Properties predicted by machine learning for materials that may not exist (not calculations):

When the (131) LaAgAl4 surface (C2/m) is calculated with ML-DFT (r2SCAN), the work function is 3.91 eV.

We ran ML-DFT (r2SCAN) on the (211) Zr2Li2Sn surface (P4/mbm) and found that its work function is 3.52 eV.

We ran ML-rev-vdW-DF2 on the (001) Zr3S2 surface (I4/mmm) and found that its work function is 4.00 eV.

We ran ML-r2SCAN+rVV10 on the (100) surface of Y2Pd2Hg (P4/mbm) and found that its work function is 3.83 eV.

We ran ML-DFT (r2SCAN) on the (01-12) Li6Nb7In14 surface (R3) and found that its work function is 3.88 eV.

When the (111) La2Zn3Al surface (Fmmm) is calculated with ML-DFT (r2SCAN), the work function is 3.20 eV.

When the (112) GaCuPd2 surface (Cmme) is calculated with ML-DFT (r2SCAN), the work function is 4.75 eV.

When the (013) dicobalt silicide surface (Pnma) is calculated with ML-RPBE, the work function is 4.68 eV.